To the reader: each result here is what a machine-learned model estimates the named functional would give, not a calculation or measurement. Some random noise has been added.

This section concerns the W_Ge–Pd_i center in zinc blende SiGe (ordered alloy phase), whose binding energy for neutral pair from neutral constituents (positive if bound) in ML-predicted HSE06 is 1.4 eV.
In ML-predicted HSE06, the binding energy Eb (positive = bound) for neutral defects associated with the boron–silver complex (B_{Ge}–Ag_{Ge}) in diamond-cubic Ge is 0.19 eV.
We report the ML-predicted HSE06 sequential binding energy (energy with which the preformed neutral cluster holds one further neutral interstitial) for an interstitial Ru atom added to a dopant-vacancy complex of composition In2V in diamond cubic Si (Fd-3m) as 2.4 eV.
For a Ca–La defect pair (Ca(Ge)–La(Ge)) in diamond-cubic Ge (Fd3̄m, no. 227), the ML-predicted HSE06 binding energy (positive if they attract) (between neutral defects) is about 1.93 eV.
Note that the ML-predicted HSE06 binding energy (energy cost of separating the pair) for neutral defects for a Ru–Mn defect pair (Ru_Si–Mn_i) in zinc-blende Si0.5Ge0.5 (an ordered alloy) is 1.62 eV.
For interstitial Ni next to interstitial O in diamond cubic Si (Fd-3m), the binding energy of the complex for neutral defects (positive = bound) expected from ML-predicted HSE06 is 0.8 eV.
Method: ML-predicted HSE06; property: E_bind for neutral pair from neutral constituents (positive if bound); structure: a pair made of silicon-site manganese and germanium-site gold in zinc-blende Si0.5Ge0.5 (an ordered alloy); value: 0.83 eV.
Based on ML-predicted HSE06, the binding energy (positive if they attract) (between neutral defects) for a pair made of a sulfur interstitial and a titanium interstitial in diamond cubic Si (Fd-3m) is estimated at about 1.2 eV.
At the ML-predicted HSE06 level, the incremental binding energy (separate cluster and interstitial minus the combined complex, all neutral) for a single Zn interstitial added to a vacancy whose nearest neighbours include one Zn in diamond cubic elemental silicon is about 4.4 eV.
We consider Br on Si's site next to Zn on Si's site in diamond cubic Si (Fd-3m), for which the ML-predicted HSE06 E$_b$ (energy cost of separating the pair) for neutral defects is about 2.66 eV.
